Estimates, from a fitted model

ML-estimated rigidity [gigapascals]
SeP2C, 9.3
Nd₀.₉₅La₀.₀₅, 16.1
V₃.₅₇₇₅S₄P₁.₁₉₂₅, 65
SrCoSb, 30.0
Pd₀.₉₅Pt₀.₀₅, 49.1
Ba₀.₉₂Ni₄Sb₉.₇₇Sn₂.₂₃, 41.7
RbZrPO₅, 48.2
Ba₀.₄₂Ni₄Sb₇.₀₈Sn₄.₉₂, 44.1
La2SrAl2O7, 98